Surrogate-model predictions

According to estimated HSE06, the 1NN complex of a single Na interstitial with the C_O substitutional defect in ferroelectric orthorhombic HfO2 has an energy gain upon C_O(+6) + Na_i(+1) → C_O–Na_i(+7) of -1.07 eV.